In$_{0.375}$Al$_{0.4375}$Ga$_{0.1875}$As–Al$_{0.8125}$Ga$_{0.1875}$As$_{0.375}$Sb$_{0.625}$ heterointerface, strained to AlAs (001)
functional: ML-HSE06+SOC
remark: this method failed a lab check
electron barrier from the first layer into the second: 0.1 eV

Ge$_{0.9375}$Si$_{0.0625}$–Ge heterointerface, strained to Si (001)
functional: ML-HSE06+SOC
remark: this method failed a lab check
electron barrier from the first layer into the second: 0.0 eV

Mg$_{0.0625}$Cd$_{0.9375}$Te–MgTe heterointerface, strained to Zn$_{0.375}$Cd$_{0.625}$Te (001)
functional: ML-HSE06+SOC
remark: this method failed a lab check
electron barrier from the first layer into the second: 1.0 eV

In$_{0.4375}$Ga$_{0.5625}$As$_{0.875}$P$_{0.125}$–In$_{0.0625}$Al$_{0.375}$Ga$_{0.5625}$As heterointerface, strained to GaAs (110)
functional: ML-HSE06+SOC
remark: this method failed a lab check
electron barrier from the first layer into the second: 0.5 eV

In$_{0.3125}$Ga$_{0.6875}$As$_{0.3125}$Sb$_{0.6875}$–Ga$_{0.6875}$Al$_{0.3125}$As heterointerface, strained to InP (001)
functional: ML-HSE06+SOC
remark: this method failed a lab check
electron barrier from the first layer into the second: 0.0 eV

GaSb$_{0.5}$As$_{0.5}$–InP$_{0.75}$As$_{0.25}$ heterointerface, strained to GaSb (001)
functional: ML-HSE06+SOC
remark: this method failed a lab check
electron barrier from the first layer into the second: -0.1 eV

Ga$_{0.3125}$In$_{0.6875}$As–InP$_{0.5}$As$_{0.5}$ heterointerface, strained to MgS$_{0.75}$Te$_{0.25}$ (001)
functional: ML-HSE06+SOC
remark: this method failed a lab check
electron barrier from the first layer into the second: 0.2 eV

Al$_{0.125}$Ga$_{0.875}$As$_{0.5}$Sb$_{0.5}$–GaAs heterointerface, strained to InP (001)
functional: ML-HSE06+SOC
remark: this method failed a lab check
electron barrier from the first layer into the second: -0.4 eV

ZnTe$_{0.9375}$S$_{0.0625}$–Ga$_{0.5625}$In$_{0.4375}$Sb heterointerface, strained to Al$_{0.5}$Ga$_{0.5}$Sb (001)
functional: ML-HSE06+SOC
remark: this method failed a lab check
electron barrier from the first layer into the second: -0.7 eV

ZnO/Al0.5In0.5N on GaN(0001)
functional: ML-HSE06+SOC
remark: this method failed a lab check
electron barrier from the first layer into the second: -0.2 eV

InN–Al$_{0.75}$In$_{0.25}$N heterointerface, strained to GaN (10$\bar{1}$0)
functional: ML-HSE06+SOC
remark: this method failed a lab check
electron barrier from the first layer into the second: 1.3 eV

Ge$_{0.9375}$Si$_{0.0625}$–Si heterointerface, strained to GaAs$_{0.375}$P$_{0.625}$ (001)
functional: ML-HSE06+SOC
remark: this method failed a lab check
electron barrier from the first layer into the second: -0.6 eV

InP$_{0.9375}$As$_{0.0625}$–In$_{0.5}$Al$_{0.5}$As$_{0.625}$Sb$_{0.375}$ heterointerface, strained to GaAs (001)
functional: ML-HSE06+SOC
remark: this method failed a lab check
electron barrier from the first layer into the second: 0.3 eV

Hg$_{0.0625}$Mg$_{0.9375}$S$_{0.875}$Se$_{0.125}$–ZnS heterointerface, strained to GaAs$_{0.5}$P$_{0.5}$ (110)
functional: ML-HSE06+SOC
remark: this method failed a lab check
electron barrier from the first layer into the second: -0.1 eV

In$_{0.5}$Al$_{0.125}$Ga$_{0.375}$As–In$_{0.25}$Ga$_{0.75}$As$_{0.0625}$P$_{0.9375}$ heterointerface, strained to InP (001)
functional: ML-HSE06+SOC
remark: this method failed a lab check
electron barrier from the first layer into the second: 0.4 eV

InAs–Al$_{0.8125}$Ga$_{0.1875}$As$_{0.5}$P$_{0.5}$ heterointerface, strained to GaAs (110)
functional: ML-HSE06+SOC
remark: this method failed a lab check
electron barrier from the first layer into the second: 0.7 eV

InSb–Al$_{0.75}$In$_{0.25}$Sb heterointerface, strained to In$_{0.8125}$Ga$_{0.1875}$Sb (001)
functional: ML-HSE06+SOC
remark: this method failed a lab check
electron barrier from the first layer into the second: 0.7 eV

In$_{0.25}$Ga$_{0.75}$As$_{0.75}$Sb$_{0.25}$–InAs heterointerface, strained to InAs (001)
functional: ML-HSE06+SOC
remark: this method failed a lab check
electron barrier from the first layer into the second: -0.2 eV

Ga$_{0.75}$In$_{0.25}$As–Ga$_{0.875}$In$_{0.125}$As heterointerface, strained to GaAs (001)
functional: ML-HSE06+SOC
remark: this method failed a lab check
electron barrier from the first layer into the second: 0.1 eV

Al$_{0.125}$Ga$_{0.875}$P$_{0.625}$Sb$_{0.375}$–Al$_{0.25}$In$_{0.75}$P heterointerface, strained to GaAs (110)
functional: ML-HSE06+SOC
remark: this method failed a lab check
electron barrier from the first layer into the second: -0.1 eV

In$_{0.75}$Ga$_{0.25}$As$_{0.625}$Sb$_{0.375}$–AlP$_{0.875}$As$_{0.125}$ heterointerface, strained to InP (001)
functional: ML-HSE06+SOC
remark: this method failed a lab check
electron barrier from the first layer into the second: 0.2 eV

In0.125Ga0.875As/Si0.0625Ge0.9375 on GaAs(001)
functional: ML-HSE06+SOC
remark: this method failed a lab check
electron barrier from the first layer into the second: 0.1 eV

In0.375Al0.625As0.5625Sb0.4375/In0.125Al0.875As on In0.375Ga0.625As(001)
functional: ML-HSE06+SOC
remark: this method failed a lab check
electron barrier from the first layer into the second: -0.2 eV

In$_{0.75}$Ga$_{0.25}$As$_{0.5625}$P$_{0.4375}$–Ga$_{0.125}$In$_{0.875}$Sb heterointerface, strained to InAs (001)
functional: ML-HSE06+SOC
remark: this method failed a lab check
electron barrier from the first layer into the second: 0.5 eV